# Learned estimates of DFT results

R-3c AlF3(11-20) on Pm-3m LaAlO3(110), fit 3 was studied in ML-r2SCAN+rVV10 (remark: this method failed a lab check), where its separation work equals 2.21 J/m².